Estimates, from a fitted model

Each compound, then its ML-estimated high-frequency dielectric constant
Ba3Al3InAs6: 8.8
KNaF2: 1.82
Zr0.98Yb0.02Br2.87 (P63/mcm): 8.9
Ba2S(ClO)2: 3.20
Pb1.83Mg0.23Ta1.77O6.39: 5.5
Al0.9In0.1N: 4.34
Fe3Cu3NiS7: 13.8
Ge7BiO12: 3.97